Predictions of a model fitted to DFT (not calculations).

Q: What does ML-r²SCAN give for BaCe$_2$CoS$_5$ in I4/mcm?
A: The K$_0$ is 61 GPa.

Task: estimate the ML-r²SCAN result for Ti3FeRh2 in C2/m.
Answer: plasma frequency ω$_p$ 3.40 eV

Q: What does ML-r²SCAN give for LaTi$_2$Rh$_2$ in C2/c?
A: The formation energy from the elements is -0.62 eV per atom.

Q: What does ML-r²SCAN+rVV10 with HSE06 band edges give for a PdTe$_2$ contact to 1L ZrNCl (remark: this method failed a lab check)?
A: The electron barrier height is 0.28 eV.

Q: What does ML-r²SCAN+rVV10 give for Co(0001) on TiAl-ended Ti3AlN(001) (antiperovskite structure) (remark: this method failed a lab check)?
A: The work of separation is 3.80 J m-2.

Q: What does ML-HSE06 + SOC give for In0.6875Al0.3125As/In0.5Al0.25Ga0.25As on GaSb(001) (remark: this method failed a lab check)?
A: The VBO (In$_{0.6875}$Al$_{0.3125}$As − In$_{0.5}$Al$_{0.25}$Ga$_{0.25}$As) is -0.09 eV.

Task: estimate the ML model of the study of adsorption in HSE06 (starting from r²SCAN's structures) result for the (102) surface of Nb5Ga2Sn in P4/mmm.
Answer: DFT-HSE06 adsorption energy of atomic oxygen -2.51 eV

Q: What does ML-r²SCAN+rVV10 give for C$_{15}$H$_{16}$Cl$_2$N$_2$Pd in P-1?
A: The hole effective mass is 14.8 m₀.